Neural-network predictions for materials that may not exist:

compound; space group; system; functional; remark; ε(+/0) − Ev [eV]
CuDy3GeSe7; P6_3, No. 173; substitutional vanadium impurity at the germanium site; ML-r2SCAN with HSE06 band edges; "further charges may be stable; 4f levels left out"; 0.56